ZnMgMn3O8 in C2/m by ML-r2SCAN+U shifted to the HSE06 gap -> reciprocal dispersive power 16.2
Ca2YLi6 in P6/mmm, hexagonal by ML-r2SCAN (remark: probably metallic, and in good metals electrons carry most of the heat) -> minimum lattice thermal conductivity κ_min 0.580 W/m·K